## YLa5Al3 (space group P63/mcm, #193)
ML-DFT-r2SCAN results
energy of formation: -0.29 eV/atom

## Rb2Sc2PaS6 (space group P-1, #2)
ML-r²SCAN+rVV10 results
predicted band gap: 0.51 eV

## silver niobate (AgNbO3) (space group Fd-3m, #227)
ML-r²SCAN, quasi-harmonic to first order results
mean linear thermal expansion at 300 K by r2SCAN: 10.2 10⁻⁶/K

## glassy 85.7ZnO-9.1Ga2O3-5.1In2O3 (mol%)
ML-DFT-r2SCAN results
remark: a learned potential made the glass
static dielectric constant: 12.6

## Sr20Sn4Pd3Rh21 (space group Imm2, #44)
ML-DFT-r2SCAN results
plasma frequency: 2.16 eV

## tetragonal CdZnTe2(100) [zincblende (110)]/SnSe(100) (Pnma) interface
ML-r²SCAN+rVV10 with HSE06 band edges results
valence offset (film less substrate): -0.49 eV

## amorphous Si59Ti41 oxynitride with 33% N
an ML model of a learned potential results
density: 3.20 g/cm³

## Pt(001) on top of B2O3(01−11)
ML-r²SCAN+rVV10 with HSE06 band edges results
electron barrier: 4.12 eV

## K2UNpS4 (space group P2/m)
ML-DFT-r2SCAN results
plasma frequency: 0.71 eV

## molybdenum (Mo), dilute Ca dopant
ML-DFT-r2SCAN results
heat of solution from its element: 2.86 eV

## YGa3 (space group R-3m, #166)
ML-DFT-r2SCAN results
shear modulus: 44.5 GPa

## U6Al4Zn2Fe5Si7 (space group P4mm), neutral Si vacancy, Si-rich
ML-DFT-r2SCAN results
defect formation energy: 2.19 eV

## glassy Ge8Te92
ML-r²SCAN+rVV10 results
remark: a learned potential made the glass
density: 5.64 g/cm³

## GaSb/In0.375Al0.25Ga0.375As0.125P0.875 on GaSb(001)
ML-HSE06 with spin–orbit coupling results
remark: this method failed a lab check
electron barrier from the first layer into the second: -0.26 eV

## Sc5HfN5 (space group C2/m, #12), (010) slab
ML-DFT-r2SCAN results
work function: 2.36 eV

## ScIn2RhPbCl10 (space group C2, #5), at 300 K
ML-r²SCAN+rVV10 results
isotopically pure lattice thermal conductivity: 0.41 W/(m K)

## CaLiF3 (space group R3c)
ML-DFT-r2SCAN results
energy of formation: -3.70 eV/atom

## Sr3LiAsO6 (space group R-3c, #167), (11-20) slab
ML-DFT-r2SCAN results
surface energy: 0.90 J/m2

## Ir3Tl2S2 (space group R-3m)
ML-r²SCAN+rVV10, quasi-harmonic to first order results
mean linear thermal expansion at 300 K by r2SCAN: 13.1 10⁻⁶/K

## AlSb0.0625As0.9375/Ga0.3125Al0.6875P, pseudomorphic on GaAs0.875P0.125(001)
ML-HSE06 with spin–orbit coupling results
remark: this method failed a lab check
hole barrier from the first layer into the second: 0.40 eV

## HfGe (space group F-43m)
ML-HSE06+D3 results
static permittivity: 18.7

## Si0.625Ge0.375/Si0.59375Ge0.40625 on Si0.75Ge0.25(001)
ML-HSE06 with spin–orbit coupling results
remark: this method failed a lab check
hole barrier from the first layer into the second: -0.03 eV

## Ba3Co18CuAs13 (space group Cm, #8), (010) slab
ML-DFT-r2SCAN results
surface energy: 0.97 J/m2

## Be9Sb2MoO18 (space group P21/c, #14)
ML-DFT-HSE06 results
electronic permittivity: 3.62